Machine-learning estimates for possibly hypothetical materials (not calculations).

With ML-r2SCAN, we obtain for VZnSc (Cmcm) an imaginary relative permittivity (2nk) at 633 nm of 21.9.
With ML-r2SCAN+rVV10, we obtain for Sb5PTe4 (I4/mmm) an imaginary relative permittivity (2nk) at 633 nm of 28.3.
Calculations on Zr2MnZn6In2Ru2 (P-1) with ML-r2SCAN yield an imaginary relative permittivity (2nk) at 633 nm of 25.1.
With ML-r2SCAN, we obtain for BaY3Ir (P21/m) an imaginary relative permittivity (2nk) at 633 nm of 14.3.